# Properties predicted by machine learning (not first-principles results)

According to ML-r2SCAN, K2Zr(BO3)2 (space group R-3m) (at 300 K) has an isotopically pure lattice thermal conductivity of 3.0 W/mK.

According to ML-r2SCAN, Cd7Cu2Si3Te3As4S5 (space group #2) (temperature: 300) has an isotopically pure average lattice thermal conductivity at 300 K (r2SCAN, BTE) of 1.8 W/mK.

At the ML-r2SCAN+U level, CoFeGaO4 (space group #91) (for T = 300 K) shows an isotopically pure lattice thermal conductivity of 18 W/mK.

According to ML-r2SCAN, SrTiN2 (space group #129) (for T = 300 K) has an isotopically pure lattice thermal conductivity of 11 W/mK.

According to ML-r2SCAN, NiCdF4 (space group #65) (temperature: 300) has an isotopically pure average lattice thermal conductivity at 300 K (r2SCAN, BTE) of 7 W/mK.

At the ML-r2SCAN level, Na2CaMoO4 (space group #31) (for T = 300 K) shows an isotopically pure lattice thermal conductivity of 6 W/mK.

According to ML-r2SCAN, NaLi7Ca4Ge4O16 (space group #9) (for T = 300 K) has an isotopically pure lattice thermal conductivity of 2.2 W/mK.

At the ML-r2SCAN level, Na2LiSb3O6 (space group P21) (at 300 K) shows an isotopically pure lattice thermal conductivity of 1.4 W/mK.

According to ML-r2SCAN, Cu2InSbS4 (space group #31) has an isotopically pure average lattice thermal conductivity at 300 K (r2SCAN, BTE) of 2.7 W/mK.

According to ML-r2SCAN, Ca6CBi2 (space group #225) (temperature: 300) has an isotopically pure average lattice thermal conductivity at 300 K (r2SCAN, BTE) of 2.4 W/mK.

At the ML-r2SCAN+U level, KCoSbO4 (space group #62) (for T = 300 K) shows an isotopically pure lattice thermal conductivity of 2.5 W/mK.

According to ML-r2SCAN, LuGd2O4Cl (space group #123) (for T = 300 K) has an isotopically pure lattice thermal conductivity of 6 W/mK.

At the ML-r2SCAN level, BeCo2O4 (space group #74) (for T = 300 K) shows an isotopically pure lattice thermal conductivity of 64 W/mK.

At the ML-r2SCAN level, BaAlS3 (space group #14) (temperature: 300) shows an isotopically pure average lattice thermal conductivity at 300 K (r2SCAN, BTE) of 0.9 W/mK.

According to ML-r2SCAN+rVV10, LiGaSeS (space group #24) has an isotopically pure average lattice thermal conductivity at 300 K (r2SCAN, BTE) of 10 W/mK.

At the ML-r2SCAN level, AgAlSi3O8 (space group #2) (for T = 300 K) shows an isotopically pure lattice thermal conductivity of 1.5 W/mK.

At the ML-r2SCAN+rVV10 level, PtSnSe (space group #61) (temperature: 300) shows an isotopically pure average lattice thermal conductivity at 300 K (r2SCAN, BTE) of 10 W/mK.

According to ML-r2SCAN+rVV10, La3BiS6 (space group #148) (for T = 300 K) has an isotopically pure lattice thermal conductivity of 2.4 W/mK.

According to ML-r2SCAN+rVV10, Ge2TeS (space group #160) (temperature: 300) has an isotopically pure average lattice thermal conductivity at 300 K (r2SCAN, BTE) of 2.7 W/mK.

According to ML-r2SCAN, CdHPS3 (space group #148) (for T = 300 K) has an isotopically pure lattice thermal conductivity of 1.6 W/mK.

At the ML-r2SCAN level, KAgAlF6 (space group #5) (for T = 300 K) shows an isotopically pure lattice thermal conductivity of 1.3 W/mK.

According to ML-r2SCAN, BaGa2O4 (barium gallate) (space group #14) has an isotopically pure average lattice thermal conductivity at 300 K (r2SCAN, BTE) of 1.5 W/mK.

According to ML-r2SCAN, BeCO3 (beryllium carbonate) (space group #167) has an isotopically pure average lattice thermal conductivity at 300 K (r2SCAN, BTE) of 20 W/mK.

According to ML-r2SCAN+U, Cs4OsO4 (space group #87) (for T = 300 K) has an isotopically pure lattice thermal conductivity of 0.9 W/mK.

According to ML-r2SCAN, CaAl2NiPt4S8 (space group #42) (temperature: 300) has an isotopically pure average lattice thermal conductivity at 300 K (r2SCAN, BTE) of 2.5 W/mK.

According to ML-r2SCAN, InGeSiSb (space group #9) (temperature: 300) has an isotopically pure average lattice thermal conductivity at 300 K (r2SCAN, BTE) of 14 W/mK.

At the ML-r2SCAN level, Lu2CaO4 (space group #227) shows an isotopically pure average lattice thermal conductivity at 300 K (r2SCAN, BTE) of 16 W/mK.

According to ML-r2SCAN+U, SrFe2F6 (space group #136) (for T = 300 K) has an isotopically pure lattice thermal conductivity of 2.8 W/mK.

At the ML-r2SCAN level, La2CdB10O19 (space group #5) (for T = 300 K) shows an isotopically pure lattice thermal conductivity of 5 W/mK.

At the ML-r2SCAN+rVV10 level, Mg7Zn5O12 (space group #123) (temperature: 300) shows an isotopically pure average lattice thermal conductivity at 300 K (r2SCAN, BTE) of 14 W/mK.

At the ML-r2SCAN+rVV10 level, MgIn2Te4 (magnesium indium telluride) (space group #87) (temperature: 300) shows an isotopically pure average lattice thermal conductivity at 300 K (r2SCAN, BTE) of 2.5 W/mK.

According to ML-r2SCAN, Al14ZnHg10Te28S4 (space group C2221) has an isotopically pure average lattice thermal conductivity at 300 K (r2SCAN, BTE) of 0.7 W/mK.